Estimates from a network trained on simulations for possibly hypothetical materials.

We ran ML-DFT-r2SCAN on tetragonal Al4C2SeTe in I-4 and found that its c_V(298 K) is 0.456 kJ/(kg K).
We ran ML-r2SCAN+rVV10 on orthorhombic BSF in Imm2 and found that its c_V(298 K) is 0.811 kJ/(kg K).
We ran ML-DFT-r2SCAN on Ca5Ga2N4 in Cmce and found that its c_V(298 K) is 0.589 kJ/(kg K).
When monoclinic Sr6Te3Se2S in C2/m is calculated with ML-r2SCAN+rVV10, the c_V(298 K) is 0.264 kJ/(kg K).
When hexagonal Ru2Al5 in P6_3/mmc is calculated with ML-DFT-r2SCAN, the c_V(298 K) is 0.446 kJ/(kg K).
We ran ML-r2SCAN+U on rhombohedral Ca2UCrO8 in R3m and found that its c_V(298 K) is 0.469 kJ/(kg K).
We ran ML-DFT-r2SCAN on monoclinic NaSmO2 in P2_1/c and found that its c_V(298 K) is 0.415 kJ/(kg K).
When Cr3CuAu2F3 in P2/c is calculated with ML-DFT-r2SCAN, the c_V(298 K) is 0.305 kJ/(kg K).